Estimates, from a fitted model

For each compound: ML-estimated formation enthalpy [eV/atom]; ML-estimated volume per atom [Å³]
P-3m1 Np2O3 is -3.4 14.8
ThAg is -0.16 25
BaPo is -1.8 44
PaF₅ (protactinium pentafluoride) is -3.9 15.4
Th3Ag2S7 is -1.7 23
Au2Pd5U is -0.40 16.5
S₄Th is -1.5 24
U₃Nb₂O₁₄ is -3.1 15.6
UGeO₅ is -2.7 14.8
K₈U₃Cd₂O₁₅ is -2.5 16.8
UWO6 is -2.7 16.2
NpPt is -0.9 22
Li₄UMo₂SO₁₄ is -2.3 13.9
Th₀.₂Ti₀.₈GaNi₂ is -0.47 13.7
Cs2PuBr2Cl4 is -2.2 34
Th₅P₈ is -1.4 23
K2US4 is -1.6 28
UIn₂ is -0.23 25
AmFe₂ is -0.04 16.5
AlNp4Te8 is -1.2 31
U2O3 is -3.4 14.8
ThNi₃ is -0.40 15.5
Gd2Th2O7 is -4.0 14.7
PoS (polonium monosulfide) is -0.03 28
ThRu₃ is -0.18 17.5
Cmcm TmTh6N9 is -1.9 16.5
UPbO₄ is -2.7 15.4
UTeS₅ is -0.77 25
ThTiO₄ is -3.7 13.2
USO₅ is -2.4 14.9
PuPb₂ is -0.43 28